Surrogate-model predictions

Task: estimate the ML-r2SCAN+rVV10 result for P63/mmc PtSn(10-11) on Pm-3m NbO(100).
Answer: work of separation 3.38 J/m²

Q: What does ML-r2SCAN+rVV10 give for a Pt(111) coating on Sc-ended ScB₂(112̄1) (remark: this method has passed no lab check, and failed one on pairs that react)?
A: The work of separation is 4.11 J/m².

Q: What does ML-r2SCAN+rVV10 give for the Rh₂O₃(100)/Rb₂S(110) interface?
A: The work of separation is 0.89 J/m².

Q: What does ML-r2SCAN+rVV10 give for Pm-3m Ti3InN(110) on Fm-3m CoSi2(110)?
A: The work of separation is 4.07 J/m².

Q: What does ML-r2SCAN+rVV10 give for I4/mmm TiGa3(001) on R-3m MoB2(10-11)?
A: The work of separation is 3.99 J/m².

Task: estimate the ML-r2SCAN+rVV10 result for Nb(110) on LiYF4(112) (scheelite structure) (remark: this method failed a lab check: a work of adhesion's change between two substrates).
Answer: work of separation 0.76 J/m²

Task: estimate the ML-r2SCAN+rVV10 result for the Th(100)/MgAu(110) interface.
Answer: work of separation 2.17 J/m²

Task: estimate the ML-r2SCAN+rVV10 result for the TmTl(111)/KF(100) interface (remark: this method failed a lab check: work of separation).
Answer: work of separation 0.58 J/m²

Q: What does ML-r2SCAN+rVV10 give for the LaMg₂(110)/Li(110) interface?
A: The work of separation is 1.33 J/m².

Task: estimate the ML-r2SCAN+rVV10 result for Fm-3m Ir(110) on R-3 CaSnO3(0001) (remark: this method failed a lab check: work of separation).
Answer: work of separation 1.21 J/m²

Q: What does ML-r2SCAN+rVV10 give for the hexagonal C(0001)/IrSi(101) interface?
A: The work of separation is 0.36 J/m².

Task: estimate the ML-r2SCAN+rVV10 result for the NiSb₂(101)/cubic TaN(100) interface.
Answer: work of separation 1.62 J/m²

Q: What does ML-r2SCAN+rVV10 give for the Hf(101̄0)/AuZn(110) interface?
A: The work of separation is 3.47 J/m².

Q: What does ML-r2SCAN+rVV10 give for a Sr(001) coating on B-ended ScB₂(112̄1) (remark: this method has passed no lab check, and failed one on pairs that react)?
A: The work of separation is 2.3 J/m².

Task: estimate the ML-r2SCAN+rVV10 result for Fd-3m HfW2(100) on P-3m1 MgI2(0001) (remark: this method failed a lab check: work of separation).
Answer: work of separation 0.68 J/m²

Q: What does ML-r2SCAN+rVV10 give for the MgCu₂(110)/Ag(111) interface?
A: The work of separation is 2.28 J/m².

Task: estimate the ML-r2SCAN+rVV10 result for the Pd₃S(001)/HgI₂(001) interface (remark: this method failed a lab check: work of separation).
Answer: work of separation 1.23 J/m²

Task: estimate the ML-r2SCAN+rVV10 result for the CuGaS₂(101)/InGaN₂(100) [wurtzite (11-20)] interface.
Answer: work of separation 1.07 J/m²

Task: estimate the ML-r2SCAN+rVV10 result for the Ir₄Si₅(101̄)/V₂O₅(001) interface (remark: this method failed a lab check: work of separation).
Answer: work of separation 1.85 J/m²

Task: estimate the ML-r2SCAN+rVV10 result for the SrHg(110)/RbSmO₂(101̄4) interface (remark: this method failed a lab check: work of separation).
Answer: work of separation 0.66 J/m²

Task: estimate the ML-r2SCAN+rVV10 result for the AgCu₂PS₄(110)/Ag₂GeS₃(110) interface.
Answer: work of separation 0.32 J/m²

Task: estimate the ML-r2SCAN+rVV10 result for the hexagonal Co(101̄0)/AgYTe₂(100) interface (remark: this method failed a lab check: work of separation).
Answer: work of separation 1.67 J/m²

Task: estimate the ML-r2SCAN+rVV10 result for the NbRu(101)/CdO(100) interface (remark: this method failed a lab check: work of separation).
Answer: work of separation 2.78 J/m²

Q: What does ML-r2SCAN+rVV10 give for I4/mmm Y2BiO2(101) on I4/mmm MoSi2(110)?
A: The work of separation is 1.34 J/m².